Approximate values from a learned model for materials that may not exist (not first-principles results)

With ML-r2SCAN with HSE06 band edges, we obtain for Y vacancy in Ba2YNbO6 in Fm-3m (in the growth that favours it most) (remark: further charges may be stable) a formation energy ΔE_f with the Fermi level at the center of the bandgap of 0.73 eV.